# ML estimates for possibly hypothetical materials (not calculations)

* LaB6 deposited on Si(111), with interfacial Ag: ML-r2SCAN energy per unit interface area 1.47 J/m²
* Pt5Ga3 deposited on 6H-SiC(000-1): ML-r2SCAN energy per unit interface area 0.73 J/m²
* VNi2Ga deposited on 3C-SiC(110): ML-r2SCAN energy per unit interface area 1.85 J/m²
* HfSi2 on F-terminated diamond(110): ML-r2SCAN energy per unit interface area -3.49 J/m²
* TaMoN on β-Ga2O3(-201): ML-r2SCAN energy per unit interface area -1.96 J/m²
* Rh2Si deposited on AlGaN2(0001): ML-r2SCAN energy per unit interface area 1.83 J/m²
* PtZn deposited on Ge(110): ML-r2SCAN energy per unit interface area 0.66 J/m²
* MoSi2 on AlGaAs2(001): ML-r2SCAN energy per unit interface area 2.03 J/m²